Properties predicted by machine learning.

When Zr(0001) on TaN-ended TaN(0001) (ε-TaN structure) is calculated with ML-r2SCAN+rVV10 (remark: this method failed a lab check), the work of separation is 5.07 J/m².

When the hafnium disilicide (101)/cadmium(0001) interface is calculated with ML-r2SCAN+rVV10 (remark: this method failed a lab check), the work of separation is 1.35 J/m².

We ran ML-r2SCAN+rVV10 on Cr(110) on Ta2C(01−11) (anti-CdI2 structure) (remark: this method failed a lab check) and found that its work of separation is 4.01 J/m².

We ran ML-r2SCAN+rVV10 on the strontium fluoride (111)/strontium(111) interface (remark: this method failed a lab check) and found that its work of separation is 0.44 J/m².

We ran ML-r2SCAN+rVV10 on the sodium fluoride (001)/osmium(0001) interface (remark: this method failed a lab check) and found that its work of separation is 0.42 J/m².

We ran ML-r2SCAN+rVV10 on the tantalum pentoxide (110)/iron(110) interface (remark: this method failed a lab check) and found that its work of separation is 1.57 J/m².

When the Nb-terminated Nb2AlC(0001)/nickel(001) interface is calculated with ML-r2SCAN+rVV10 (remark: this method failed a lab check), the work of separation is 5.55 J/m².

We ran ML-r2SCAN+rVV10 on Mo(110) on WB(112) (α-MoB structure) (remark: this method failed a lab check) and found that its work of separation is 5.06 J/m².

When the Sn-terminated calcium stannate (010)/sodium(110) interface is calculated with ML-r2SCAN+rVV10 (remark: this method failed a lab check), the work of separation is 1.62 J/m².

We ran ML-r2SCAN+rVV10 on the tin dioxide (100)/palladium(001) interface (remark: this method failed a lab check) and found that its work of separation is 1.45 J/m².

When CuZn(110) on TiO2(101) (anatase structure) is calculated with ML-r2SCAN+rVV10 (remark: this method failed a lab check), the work of separation is 0.68 J/m².

We ran ML-r2SCAN+rVV10 on the Nb-terminated Nb2AlC(0001)/CuAu(101) interface (remark: this method failed a lab check) and found that its work of separation is 4.12 J/m².

We ran ML-r2SCAN+rVV10 on the tin dioxide (101)/nickel(111) interface (remark: this method failed a lab check) and found that its work of separation is 2.22 J/m².

When the lanthanum oxychloride (001)/cadmium(0001) interface is calculated with ML-r2SCAN+rVV10 (remark: this method failed a lab check), the work of separation is 0.30 J/m².

We ran ML-r2SCAN+rVV10 on the baddeleyite-type zirconia(001)/antimony(0001) interface (remark: this method failed a lab check) and found that its work of separation is 0.41 J/m².

We ran ML-r2SCAN+rVV10 on the boron arsenide (110)/gallium(010) interface (remark: this method failed a lab check) and found that its work of separation is 1.63 J/m².

We ran ML-r2SCAN+rVV10 on the calcium fluoride (111)/lithium(110) interface (remark: this method failed a lab check) and found that its work of separation is 0.41 J/m².

We ran ML-r2SCAN+rVV10 on Pb(001) on SnO2(100) (rutile structure) (remark: this method failed a lab check) and found that its work of separation is 0.67 J/m².

When the tin dioxide (100)/scandium trialuminide (111) interface is calculated with ML-r2SCAN+rVV10 (remark: this method failed a lab check), the work of separation is 2.87 J/m².

We ran ML-r2SCAN+rVV10 on the lithium niobate (11−20)/rhodium(111) interface (remark: this method failed a lab check) and found that its work of separation is 1.38 J/m².

We ran ML-r2SCAN+rVV10 on the C49-type titanium disilicide (111)/indium(101) interface (remark: this method failed a lab check) and found that its work of separation is 1.26 J/m².

We ran ML-r2SCAN+rVV10 on the potassium tantalate (110)/silver(111) interface (remark: this method failed a lab check) and found that its work of separation is 0.58 J/m².

When the dinickel silicide (210)/lanthanum(001) interface is calculated with ML-r2SCAN+rVV10 (remark: this method failed a lab check), the work of separation is 3.04 J/m².

When the calcium stannate (001)/Cu3Au(111) interface is calculated with ML-r2SCAN+rVV10 (remark: this method failed a lab check), the work of separation is 1.33 J/m².

We ran ML-r2SCAN+rVV10 on Rh(111) on W2C(111) (ζ-Fe2N structure) (remark: this method failed a lab check) and found that its work of separation is 4.43 J/m².

When the baddeleyite-type zirconia(−111)/AgMg(110) interface is calculated with ML-r2SCAN+rVV10 (remark: this method failed a lab check), the work of separation is 1.09 J/m².

When the Nb-terminated niobium diboride (0001)/CuAu(101) interface is calculated with ML-r2SCAN+rVV10 (remark: this method failed a lab check), the work of separation is 4.06 J/m².

We ran ML-r2SCAN+rVV10 on the Ga-terminated Ti2GaC(0001)/Cu3Au(111) interface (remark: this method failed a lab check) and found that its work of separation is 2.87 J/m².

When the calcium zirconate (001)/silver(111) interface is calculated with ML-r2SCAN+rVV10 (remark: this method failed a lab check), the work of separation is 0.80 J/m².

We ran ML-r2SCAN+rVV10 on Cu(001) on NiGe(011) (MnP structure) (remark: this method failed a lab check) and found that its work of separation is 2.58 J/m².

We ran ML-r2SCAN+rVV10 on the lithium niobate (11−20)/cobalt aluminide (110) interface (remark: this method failed a lab check) and found that its work of separation is 1.38 J/m².